Estimates, from a fitted model

# ML-estimated bulk modulus [GPa]; ML-estimated total thermal conductivity [W/(m K)]; ML-estimated atomic volume [Å³]
Sc0.75Zr0.25Cu1.97 is 108 27.5 15.0
Ru2MnO4 is 179 6.9 11.2
Zn3Fe2Si6O18 is 131 4.18 11.2
PtYSi is 142 16.0 18.4
Bi12Ho is 40.4 6.9 33
Ne0.4Zr0.6 is 84 16.5 18.5
CrSCl is 20.0 6.5 20
Ni0.35Co0.65Cr2O4 is 200 6.4 10.3